These calculated values have been blurred a little, so none is exact.

If you need the E$_{bind}$ (> 0 is attractive) for Fermi level at the host's own trapped hole's level for Sr on Hf's site next to interstitial Li in monoclinic HfO2 (P21/c) (remark: the host may rearrange around Sr_Hf–Li_i(+2); a lower state of Sr_Hf–Li_i(+2) may be missing; the host may rearrange around Sr_Hf(+2)), approximate HSE06 hybrid DFT gives -0.47 eV.
In the case of Mg in place of Al or Ga at the interface of Al0.25Ga0.75As on GaAs(001) (1.56×10¹⁴ per cm²), the interface segregation energy with respect to a bulk-like site in Al$_{0.25}$Ga$_{0.75}$As from approximate HSE06 hybrid DFT is about -0.01 eV.
The approximate HSE06 hybrid DFT prediction for the (0/-2) charge transition level below the CBM of Ga on Al's site next to interstitial O in α-Al2O3 (R-3c) is about 4.03 eV.
Going by approximate HSE06 hybrid DFT, the E$_{bind}$ (> 0 is attractive) for neutral pair from neutral constituents for F on O's site next to a vacancy of Al in rhombohedral LaAlO3 (R-3c) (remark: the host may rearrange around F_O–v_Al(0)) should be about 5.38 eV.
Our approximate r2SCAN meta-GGA estimate of the per-defect segregation energy for a (10-12) grain boundary in Ru with O at interstitial sites 1 and 2 is -1.8 eV.
Here the highest transition-state energy among solute hops for migration of the W$_{Rh}$–Vac$_{Rh}$ pair in Rh (Fm-3m, fcc) is given by approximate r2SCAN meta-GGA as about 1.96 eV.
Turning to a F$_{O}$-O$_{i}$ pair in cubic Y$_{2}$O$_{3}$ (Ia-3) (remark: the host may rearrange around F_O–O_i(+1); the host may rearrange around F_O–O_i(0)), the approximate HSE06 hybrid DFT metastable (+1/0) charge transition level below the CBM amounts to 3.92 eV.
The entry for sulfur replacing silicon at site 2 (surrounded by 1 Ti and 4 Si) in atomic plane 1 of sample 3 of an amorphous Ti$_{0.33}$Si$_{0.67}$ contact on silicon records the approximate r2SCAN (VASP, relaxed) Φ$_{Bn}$ shift as -0.45 eV.
